Estimates, from a fitted model

# ML-estimated band gap [eV]; ML-estimated highest phonon frequency [cm-1]; ML-estimated heat of formation [eV per atom]; ML-estimated total thermal conductivity [W/(m K)]
Cd₀.₇₅Mg₀.₂₅TeSb₀.₀₁ is 1.88 247 -0.62 2.0
Tm₀.₄₉Al₀.₅₁N is 3.76 766 -1.77 8
Ca0.99Sr0.01O is 6.92 338 -3.30 19
KYbO2 is 4.47 506 -3.01 4.3
Fe₀.₉As₀.₁Se₁.₃₃ is 0.54 319 -0.35 1.6
SrLa2Ti2.9Ir0.1O10 is 2.96 844 -3.51 1.6
Sr₂Fe₀.₈Mn₀.₂CoO₅.₈₉ is 0.73 651 -2.25 3.3
RbDyS1.2Te0.8 is 2.82 245 -1.90 1.7
SmFe₂Y₀.₅₉Nd₀.₄₁O₆ is 1.98 670 -2.82 3.3
ordered Ga₀.₅Al₁.₅S₃ is 3.63 512 -1.31 1.9
O₆PbSi₂Sr is 4.50 1066 -2.85 1.8
ZnTe₀.₈S₀.₂ is 2.22 300 -0.68 3.7
As₄Cd₂O₂Sr₅ is 0.97 355 -1.55 1.1
NiO₅SrTe (C2/c, monoclinic) is 2.88 756 -1.89 3.4
Ge₀.₄₄Sn₀.₅₆O₂ is 3.95 846 -1.98 39
Ca3W0.4Mo1.6O7 is 1.03 801 -2.77 3.2
BiBr₄SSc is 2.09 325 -1.31 0.62
InK₂P₂Rb is 1.40 286 -0.54 1.1
H₂KO₉V₃ is 2.66 1947 -2.12 1.8
ordered Mg₀.₅Cd₀.₅SnP₂ is 1.58 373 -0.31 4.8
LiMn₂Ni₃O₆ (C2/c, monoclinic) is 2.03 618 -1.70 5.0
Ca₃.₁₆Lu₀.₈₄Bi₃ is 0.26 197 -0.99 1.2
Ba2ZrSnO6 is 4.53 750 -3.15 6.1
K₁.₅Li₀.₅HfTeO₆ is 3.94 830 -2.37 2.8
Cs2DyAg3Te3.2S0.8 is 1.58 235 -0.97 0.34
Li2Ga2SiS6 is 4.07 546 -1.13 2.6
Ca0.95Sr0.05Se is 4.05 207 -2.31 6.7
BiFe0.96Ni0.04O3 is 2.27 652 -1.47 3.2
Nd₂S₅Si is 2.74 533 -1.85 1.4
Cs₂F₆KLa is 9.28 412 -3.55 1.0
AsF₄ScSr₂ is 1.86 452 -3.49 2.2
Zn₃As₁.₇P₀.₃ is 0.95 306 -0.28 2.4